Estimated by a model fitted to DFT

ML-HSE06 run on monoclinic HfO2 (No. 14), Cu–Cu defect pair (Cu_Hf–Cu_Hf) finished: complex binding energy for Cu_Hf^0 + Cu_Hf^+ ⇌ (Cu_Hf–Cu_Hf)^+ (positive if bound) = 1.1 eV